# Approximate values from a learned model

Crystal  Functional  Density [g/cm³]
melt-quenched amorphous (MgO)0.528(Ta2O5)0.227(SiO2)0.245  an ML model of a learned potential  5.08
amorphous La55Al29Si16 oxide  an ML model of a learned potential  4.91
melt-quenched amorphous (MgO)0.642(Al2O3)0.235(SiO2)0.123  an ML model of a learned potential  2.84
melt-quenched amorphous Ge17As43Te27S13  an ML model of a learned potential  4.65
amorphous Si48Mg45Sc7 oxynitride with 18% N  an ML model of a learned potential  2.81
melt-quenched amorphous (SiO2)0.611(Al2O3)0.292(Sc2O3)0.097  an ML model of a learned potential  2.64
amorphous As49La27Sc24 oxide  an ML model of a learned potential  4.61
melt-quenched amorphous Si35As4Sb28Se33  an ML model of a learned potential  4.33